Inset: K₅Ba₃N; ML-estimated resistivity = 27.6 μΩ cm.